Predictions of a model fitted to DFT for possibly hypothetical materials.

ML-r2SCAN with HSE06 band edges gives a molybdenum disilicide/α-Ga₂O₃ (0001) Schottky junction (remark: this method failed a lab check) an electron Schottky barrier of 0.6 eV.